Calculated results with some random noise added

formula, space group, case, theory, remark, "binding energy Eb (F_{O}^{•} + Sr_{Hf}^{•} -> (F_{O}-Sr_{Hf})^{••}, isolated defects minus complex) [eV]"
ordered Hf0.5Zr0.5O2, No. 7, "substitutional Sr on the Hf site complexed with substitutional F on the O site, ordered alloy", approximate HSE06, the host may rearrange around F_O–Sr_Hf(+2); the host may rearrange around Sr_Hf(+1), 0.44